Surrogate-model predictions

Q: What does ML-predicted r2SCAN+rVV10 give for a film of tetragonal PbClF(001) on rhombohedral Ba2BiSbO6(01-12)?
A: The work of separation is 0.5 J/m^2.

Q: What does ML-predicted r2SCAN+rVV10 give for a film of tetragonal VNi3(001) on tetragonal BaTiO3(100) (remark: this method failed a lab check: work of separation)?
A: The work of separation is 2.7 J/m^2.

Task: estimate the ML-predicted r2SCAN+rVV10 result for the Sb(0001)/SiC(11−20) (4H structure) interface (remark: this method failed its lab check).
Answer: work of separation 0.9 J/m^2

Q: What does ML-predicted r2SCAN+rVV10 give for a film of orthorhombic Cu3Sn(100) on CsCl-type NdCd(111)?
A: The work of separation is 2.1 J/m^2.

Task: estimate the ML-predicted r2SCAN+rVV10 result for a film of bcc Ta(110) on olivine-type BeAl2O4(010) (remark: this method failed a lab check: work of separation).
Answer: work of separation 1.5 J/m^2

Q: What does ML-predicted r2SCAN+rVV10 give for a film of orthorhombic AlInN2(010) [wurtzite (10-10)] on 4H SiC(11-20)?
A: The work of separation is 2.6 J/m^2.

Q: What does ML-predicted r2SCAN+rVV10 give for a film of cubic YMg(110) on β-Ag2MoO4(110) (remark: this method failed a lab check: work of separation)?
A: The work of separation is 3.8 J/m^2.

Task: estimate the ML-predicted r2SCAN+rVV10 result for a film of cubic TiN(100) on hexagonal Ni3N(10-11).
Answer: work of separation 3.2 J/m^2